None of the values below was calculated or measured; each is a machine-learned estimate of what the named method would yield. Some random noise has been added.

Entry for the Ge-on-Si substitution at the boundary between Si(100) and a film of Co (remark: an idealized interface): estimated r²SCAN minimum segregation energy (interface minus semiconductor interior, at the most favourable site) = about 0.0 eV.
As for W at an interstitial site at the boundary between Ge(110) and a film of ZrC (rock salt) (remark: an idealized interface), the segregation energy (minimum dopant energy over interface sites minus its energy within the semiconductor) with estimated r²SCAN comes out at about -3.7 eV.
Q: What is the estimated r²SCAN segregation energy (minimum dopant energy over interface sites minus its energy within the semiconductor) for W at an interstitial site at the buried interface of Ti2In5 (relaxed from COD 7222709)-covered SiGe(100) (remark: an idealized interface)? A: -2.1 eV.
Estimated r²SCAN predicts the segregation energy (energy change on moving the dopant from inside the semiconductor to its most stable interface site) for In at a site normally held by Ge where Ho0.7Si0.3O1.41N0.16 meets Ge(100) (remark: an idealized interface; a learned potential made the glass) to be about -0.17 eV.
Our estimated r²SCAN estimate of the solute segregation energy (energy with the dopant at its preferred interface site less that with it in the semiconductor) for Pt3Si (cementite type) on Ge(111) with interstitial Ru at the interface (remark: an idealized interface) is -3.0 eV.
At the estimated r²SCAN level, the dopant segregation energy (positive if the dopant prefers the semiconductor interior to every interface site) for B occupying one Si site at an interface site in the Ge0.1Si0.9O2/Si(100) stack (remark: an idealized interface; a learned potential made the glass) is about -0.3 eV.
